Surrogate-model predictions for real and hypothetical materials

Q: What does ML-DFT-r2SCAN give for Zr2Ti5In3Fe4 in P-4?
A: The lowest plasmon frequency is 15 eV.

Q: What does ML-DFT-r2SCAN give for Sr6Mg7In6Pb7 in R-3m, #166?
A: The lowest plasmon frequency is 11 eV.

Task: estimate the ML-DFT-r2SCAN result for Hf4RhIr in P-1, #2.
Answer: lowest plasmon frequency 16 eV

Q: What does ML-DFT-r2SCAN give for AlInAg7Pd4Pt3 in C2/m, #12?
A: The lowest plasmon frequency is 16 eV.

Task: estimate the ML-DFT-r2SCAN result for Ni3GaSb2Co9 in P-3m1, #164.
Answer: lowest plasmon frequency 17 eV

Task: estimate the ML-DFT-r2SCAN result for InCoSn3 in P21/m.
Answer: lowest plasmon frequency 14 eV

Task: estimate the ML-DFT-r2SCAN result for Nb8V8Pd5 in Pm.
Answer: lowest plasmon frequency 11 eV

Task: estimate the ML-DFT-r2SCAN result for HfAuGe2 in P4/nmm, #129.
Answer: lowest plasmon frequency 17 eV

Q: What does ML-DFT-r2SCAN give for YAu in Pnma?
A: The lowest plasmon frequency is 12 eV.

Q: What does ML-DFT-r2SCAN give for Nb3GaN in R3, #146?
A: The lowest plasmon frequency is 19 eV.

Q: What does ML-DFT-r2SCAN give for Mo2Rh3Zn in P4/mmm, #123?
A: The lowest plasmon frequency is 11 eV.

Q: What does ML-DFT-r2SCAN give for ScRh4As12 in Im-3?
A: The lowest plasmon frequency is 20 eV.